Crystal; Space group; Case; Theory; Phonon thermal diffusivity Dph [mm²/s]
LaGa3(AlO3)4; R32; temperature: 300 K; ML-r²SCAN+U; 2.88
ordered In0.5Ga3.5B4Sb7As; I-42d; temperature: 300 K; ML-r²SCAN+rVV10; 12.6
cobalt dihydride; P4_2/mnm; temperature: 300 K; ML-DFT (r2SCAN); 12.6
ZnIn2GeO6; R3; at 300 K; ML-DFT (r2SCAN); 2.50
Nb3Ba2Te5; I-43m; temperature: 300 K; ML-DFT (r2SCAN); 1.03
Fe(SO3)F; P21/c; at 300 K; ML-r²SCAN+U; 1.29
Ac2O2Te; P-3m1; at 300 K; ML-DFT (r2SCAN); 5.4
ordered Mg0.5Cd0.5SiAs2; I-4; temperature: 300 K; ML-DFT (r2SCAN); 6.4
Ho7TmHfZr7F56; Pm; temperature: 300 K; ML-DFT (r2SCAN); 0.49
Sc3Cu3Sb4; I-43d; temperature: 300 K; ML-DFT (r2SCAN); 0.98
Cs4NbInAgF12; C2; temperature: 300 K; ML-DFT (r2SCAN); 0.295
La8Zn9Ge3As6O42; P-1; temperature: 300 K; ML-DFT (r2SCAN); 1.01